Neural-network predictions for materials that may not exist:

With ML-r2SCAN+rVV10, we obtain for ordered Mg0.5Zn0.25Hg0.25Te in Cm (for T = 300 K) an isotope-pure lattice thermal conductivity (LTC) of 1.69 W/m·K. With ML-r2SCAN+rVV10 with HSE06 band edges, we obtain for C2 Ni5Ge3(100) on F-43m GaN(100) (remark: this method failed a lab check) an n-type SBH of 1.08 eV. Calculations on CaPt2Al in P-4m2 with ML-r2SCAN yield a predicted band gap of 0.00 eV. Calculations on CsFeO8Te2 in P-3m1 with ML-HSE06 yield a predicted band gap of 3.46 eV.